Estimates, from a fitted model

ML-estimated modulus of compression [GPa]
BaZn2Bi2 42.6
InMnO 79
AlLuRbP$_2$HO$_9$ 67
Os$_3$Co$_2$O$_8$ 218
Ir$_4$Ho$_3$PrO$_{14}$ 192
Fe$_{2.8}$Ga$_{0.2}$O$_4$ 185
ZrFe$_{0.1}$Co$_{0.9}$O$_3$ 177
SrReH9 (P63/mmc) 26.4
CaTi$_{0.44}$Si$_{1.56}$O$_5$ 123
Fe$_{2.925}$Ca$_{0.081}$Co$_{0.0552}$Mg$_{0.0138}$Al$_{1.9}$Si$_3$O$_{12}$ 178
Mo$_{12}$Bi$_3$Rb$_2$P$_3$Se$_{17}$ 54
Au0.48Fe0.52 147
Si0.09Ge0.91 77
Sr$_2$H$_2$SO$_4$ 51
Ni$_{10}$Tl$_6$Eu 112
Tl$_6$Tb$_2$Te$_3$S$_{12}$ 28.3